amorphous tungsten hafnium zirconium silicon oxide (W0.61Hf0.16Zr0.13Si0.1O2.61) was studied in ML-r²SCAN+rVV10 (remark: a learned potential made the glass), where its energy of formation from the elements equals -2.64 eV/atom.
Within ML-r²SCAN+rVV10, amorphous In44Ge12As28Te16 (remark: a learned potential made the glass) is found to have an energy of formation from the elements of -0.16 eV/atom.